formula  symmetry  case  functional  DFT-r2SCAN OH adsorption energy [eV]
TiGeIn  P4/nmm, #129  (0 0 1) surface plane  ML-r²SCAN  -0.12